Estimated by a model fitted to DFT

α-Al2O3, complex of a Mo_Al substitution and Re on the Al site
functional: ML-HSE06
remark: shallow levels aren't counted
transition level above valence band (-1/-2): 6.77 eV

tetragonal ZrO2, Zr-site B with an adjacent Zr vacancy carrying total charge -5
functional: surrogate r2SCAN
long-range migration barrier: 2.34 eV

monoclinic Ga2O3, bromine at an oxygen site next to tantalum in place of one gallium atom
functional: ML-HSE06
E_B (neutral): 0.06 eV

3C-SiC, La_C-Li_i complex
functional: surrogate HSE06
binding energy (positive if they attract) (La_C(0) + Li_i(+1) → La_C–Li_i(+1)): 0.88 eV

polar orthorhombic HfO2, complex of a Li interstitial and an O atom at an interstitial site
functional: surrogate HSE06
remark: shallow levels aren't counted
+2/+1 level below the conduction band minimum: 5.49 eV

CaF2 (Fm-3m), B at a Ca site beside Al on the Ca site
functional: estimated HSE06
remark: shallow levels aren't counted
0/-1 charge-state transition energy above the VBM: 8.16 eV

zinc-blende ZnTe, bromine substituting for tellurium next to interstitial chromium
functional: surrogate HSE06
binding energy of the +2 complex: -0.11 eV

ZnS (F-43m), interstitial yttrium diffusion, zinc-blende, charge +3
functional: surrogate HSE06
kinetic barrier to long-range diffusion: 1.51 eV

alpha-quartz GeO2 (P3121), Lu_Ge-N_i pair
functional: estimated HSE06
remark: shallow levels aren't counted
ε(-1/-2) above the valence band maximum: 4.38 eV

Hf0.5Zr0.5O2 in hafnia's polar orthorhombic form, with Hf and Zr in alternate (001) planes, complex of silicon on the zirconium site and interstitial oxygen
functional: ML-estimated HSE06
binding energy (positive if they attract) (Si_Zr(0) + O_i(0) → Si_Zr–O_i(0)): 0.89 eV

cassiterite (SnO2), Al at a site normally held by Sn immediately neighbouring the Ca-on-Sn substitution
functional: ML-predicted HSE06
binding energy (positive if they attract) (Al_Sn(-1) + Ca_Sn(-2) → Al_Sn–Ca_Sn(-3)): -0.71 eV

GaSb-I, 1NN complex of a single Ga vacancy with a single C atom replacing Ga
functional: ML-predicted HSE06
remark: shallow levels aren't counted
0/-1 charge-state transition energy above the VBM: 0.12 eV

rutile TiO2 (P42/mnm), Ga on Ti's site next to interstitial Be
functional: surrogate HSE06
binding energy associated with Ga_Ti(0) + Be_i(+2) → Ga_Ti–Be_i(+2): 0.24 eV

MgO (Fm-3m), interstitial N atoms in the -3 charge state, rock-salt
functional: ML-r2SCAN
migration barrier: 2.11 eV

SiGe, +2 state of Sr(i), ordered zinc-blende
functional: ML-estimated r2SCAN
energy barrier for diffusion (excluding formation): 1.71 eV

silicon, nearest-neighbor pair of a Mn_i interstitial and an extra, interstitial Cu atom
functional: ML-estimated HSE06
remark: shallow levels aren't counted
+1/0 charge-state transition energy above the VBM: 0.7 eV

cubic BN, C_N-Zr_B pair
functional: estimated HSE06
remark: shallow levels aren't counted
+1/0 level, VBM-referenced: 0.48 eV

bixbyite In2O3 (Ia-3), complex of Be replacing an In atom and Si on the In site
functional: surrogate HSE06
pair binding energy for a Fermi level at mid-gap: 0.64 eV

α-quartz SiO2, Mg_Si-O_i pair
functional: estimated HSE06
binding energy (attraction positive) for Mg_Si(-2) + O_i(0) → Mg_Si–O_i(-2): 0.6 eV

tetragonal SnO, interstitial vanadium diffusion, 1+ charge state
functional: estimated HSE06 hybrid DFT
migration barrier: 0.79 eV

wurtzite GaN, nearest-neighbor pair of an extra, interstitial H atom and a Ta atom occupying a Ga site
functional: estimated HSE06
remark: shallow levels aren't counted
+1/0 level below the conduction band minimum: 0.42 eV

HfSiO4 (I41/amd), Na_Si-H_i complex
functional: ML-estimated HSE06
remark: shallow levels aren't counted
thermodynamic +1/0 level above the valence band: 1.18 eV

wurtzite AlN, substitutional titanium on the aluminum sublattice next to an extra, interstitial sodium atom
functional: estimated HSE06
binding energy at E_F = mid-gap: -0.44 eV

Si2N2O (Cmc21), nearest-neighbor pair of a sulfur atom occupying a nitrogen site and magnesium substituting for silicon
functional: surrogate HSE06
remark: shallow levels aren't counted
position of the 0/-1 level above the VBM: 1.51 eV

bixbyite Y2O3, phosphorus substituting for oxygen next to a Zr_Y substitution
functional: surrogate HSE06
binding energy of the +1 complex: 0.5 eV

hexagonal La2O3 (P-3m1), Fe on La's site next to Zr on La's site
functional: ML-HSE06
binding energy associated with Fe_La(+2) + Zr_La(+1) → Fe_La–Zr_La(+3): 0.14 eV

β-Si3N4, germanium replacing a silicon atom paired with interstitial sodium
functional: ML-HSE06
remark: shallow levels aren't counted
(+1/-1) level measured from the valence band maximum: 3.79 eV

cubic BAs, Sn_B-Cl_i pair
functional: ML-HSE06
binding energy for all-neutral constituents: 1.41 eV

diamond, 1NN complex of Cl substituting for C with a single Si atom replacing C
functional: ML-HSE06
binding energy (positive if they attract) (Fermi level at the conduction band's bottom): 0.94 eV

rhombohedral LaAlO3, Sr-on-Al substitution next to Be substituting for La
functional: ML-predicted HSE06
pair binding energy (Be_La(0) + Sr_Al(+1) → Be_La–Sr_Al(+1)): 1.94 eV

zinc-blende CdTe (F-43m), V_Te-C_i complex
functional: surrogate HSE06
remark: shallow levels aren't counted
E(+2/0) − E_VBM: 0.9 eV

germanium, Ga_Ge bound to a nearest-neighbour Ge vacancy [+1]
functional: surrogate r2SCAN
migration barrier: 1.24 eV